According to ML-r2SCAN+rVV10 with HSE06 band edges, the α-Bi₂Ti₄O₁₁(100)/cubic Si(110) heterojunction has a band offset VBM(Bi₂Ti₄O₁₁) − VBM(Si) of -2.4 eV.

At the ML-r2SCAN+rVV10 with HSE06 band edges level, Fddd Ag2SeO4(001) on R3m RbIO3(11-20), fit 2 shows a band offset VBM(Ag₂SeO₄) − VBM(RbIO₃) of 0.3 eV.

At the ML-r2SCAN+rVV10 with HSE06 band edges level, the cubic CaS(100)/SnS(010) [Cmcm] heterojunction shows a band offset VBM(CaS) − VBM(SnS) of -1.3 eV.

At the ML-r2SCAN+rVV10 with HSE06 band edges level, the tetragonal InGaP₂(100) [zincblende (110)]/cubic AlP(110) heterojunction shows a band offset VBM(InGaP₂) − VBM(AlP) of 0.8 eV.

At the ML-r2SCAN+rVV10 with HSE06 band edges level, F-43m GaAs(110) on P-4m2 AlInAs2(001) [zincblende (100)] shows a band offset VBM(GaAs) − VBM(AlInAs₂) of 0.0 eV.

At the ML-r2SCAN+rVV10 with HSE06 band edges level, the orthorhombic BiInO₃(010)/rhombohedral RbLaO₂(101̄4) heterojunction shows a band offset VBM(BiInO₃) − VBM(RbLaO₂) of -0.1 eV.

At the ML-r2SCAN+rVV10 with HSE06 band edges level, the rhombohedral MnTiO₃(011̄2)/cubic ScNiSb(100) heterojunction shows a band offset VBM(MnTiO₃) − VBM(ScNiSb) of -2.4 eV.

At the ML-r2SCAN+rVV10 with HSE06 band edges level, the orthorhombic SrBi₂Ta₂O₉(100)/monoclinic ZrO₂(111̄) heterojunction shows a band offset VBM(SrBi₂Ta₂O₉) − VBM(ZrO₂) of 0.0 eV.

At the ML-r2SCAN+rVV10 with HSE06 band edges level, the hexagonal BN(0001)/cubic TiNiSn(110) heterojunction shows a band offset VBM(BN) − VBM(TiNiSn) of -2.7 eV.

At the ML-r2SCAN+rVV10 with HSE06 band edges level, the monoclinic As₂Te₃(201)/cubic Rb₂PtCl₆(110) heterojunction shows a band offset VBM(As₂Te₃) − VBM(Rb₂PtCl₆) of 2.5 eV.

At the ML-r2SCAN+rVV10 with HSE06 band edges level, the c-BN(110)/monoclinic PbTi₃O₇(001) heterojunction shows a band offset VBM(BN) − VBM(PbTi₃O₇) of 0.2 eV.

According to ML-r2SCAN+rVV10 with HSE06 band edges, the tetragonal ZrO₂(100)/zircon-type GdVO₄(110) heterojunction (remark: 4f levels left out) has a band offset VBM(ZrO₂) − VBM(GdVO₄) of 0.7 eV.

According to ML-r2SCAN+rVV10 with HSE06 band edges, the orthorhombic GeSe(100)/rhombohedral GeSb₂Te₄(0001) heterojunction has a band offset VBM(GeSe) − VBM(GeSb₂Te₄) of -0.2 eV.

At the ML-r2SCAN+rVV10 with HSE06 band edges level, the cubic PbTiO₃(100)/wurtz-stannite Cu₂ZnSiS₄(010) heterojunction shows a band offset VBM(PbTiO₃) − VBM(Cu₂ZnSiS₄) of -0.4 eV.

According to ML-r2SCAN+rVV10 with HSE06 band edges, the tetragonal Cu₂ZnGeS₄(103)/cubic InP(110) heterojunction has a band offset VBM(Cu₂ZnGeS₄) − VBM(InP) of 0.1 eV.

According to ML-r2SCAN+rVV10 with HSE06 band edges, the stannite Ag₂ZnSnS₄(001)/tetragonal PbTiO₃(100) heterojunction has a band offset VBM(Ag₂ZnSnS₄) − VBM(PbTiO₃) of 0.5 eV.